Learned estimates of DFT results for possibly hypothetical materials.

[ML-r2SCAN] amorphous SiO2/HfO2 with an oxide layer of 75% Gd and 25% Pr (remark: a learned potential made the glass; this method failed a lab check; the HfO2 is largely crystalline): ΔV_th = -0.496 V